| Compound | Space group | Theory | Resistivity scaling figure of merit ρλ for the best axis [×10⁻¹⁶ Ω m²] |
|---|---|---|---|
| HfMn6Al6 | Imm2 | ML-DFT (r2SCAN) | 29.1 |
| Mg8Mn4Tl4Zn2O3 | I4122, no. 98 | ML-DFT (r2SCAN) | 29.1 |
| Al12In | R-3m, no. 166 | ML-DFT (r2SCAN) | 7.1 |
| Sb2TiIr9 | P4/mmm, no. 123 | ML-DFT (r2SCAN) | 15.1 |
| Co3IrSr | P31, no. 144 | ML-DFT (r2SCAN) | 18.9 |
| NbNiScPt | Pmmm, no. 47 | ML-DFT (r2SCAN) | 7.6 |
| La3YSb8Pt15Rh5 | P-6m2, no. 187 | ML-DFT (r2SCAN) | 19.7 |
| Y6C2Se2O | C2/m, no. 12 | ML-DFT (r2SCAN) | 24.2 |
| Mg3MnPd4 | P4/mmm, no. 123 | ML-DFT (r2SCAN) | 13.1 |
| Sr4CoP8Rh7 | C2/m, no. 12 | ML-DFT (r2SCAN) | 20.6 |
| Pd2Rh5Pt | I4/mmm, no. 139 | ML-DFT (r2SCAN) | 4.77 |
| ErNb2Pd6Rh3 | P63mc, no. 186 | ML-DFT (r2SCAN) | 19.1 |
| CeAu2Si2 | I4/mmm, no. 139 | ML-DFT (r2SCAN) | 19.8 |
| NaCd2AsN | Cmcm, no. 63 | ML-DFT (r2SCAN) | 16.9 |
| BaCe6TcSb4 | P21/m, no. 11 | ML-r²SCAN+rVV10 | 49.4 |
| Ti6CTe | R-3m, no. 166 | ML-DFT (r2SCAN) | 17.4 |
| V4Nb4Zn | I4/mmm, no. 139 | ML-DFT (r2SCAN) | 8.4 |
| Ca2Zn5Fe5Cu6 | Cmmm | ML-DFT (r2SCAN) | 13.7 |
| SrCa3Ac8Se12 | P2/m, no. 10 | ML-r²SCAN+rVV10 | 21.8 |
| GdCd2Ga2Cu4Si48Ge2 | P4/mmm, no. 123 | ML-DFT (r2SCAN) | 33.1 |
| Ca2Pd3Sn | R-3m, no. 166 | ML-DFT (r2SCAN) | 13.3 |
| Mn3Cd16Ga8Fe9 | I4mm, no. 107 | ML-DFT (r2SCAN) | 16.4 |
| VNi9Ti2 | P4/mmm, no. 123 | ML-DFT (r2SCAN) | 20.3 |
| LaCo2C2 | I4/mmm, no. 139 | ML-DFT (r2SCAN) | 11.1 |